Machine-learning estimates, not calculations

o-HfO2 (space group Pca21), nearest-neighbour pair of W substituting for Hf and C substituting for Hf by ML-HSE06 → fixed-charge binding energy for C_Hf(-1) + W_Hf(0) → C_Hf–W_Hf(-1) 0.86 eV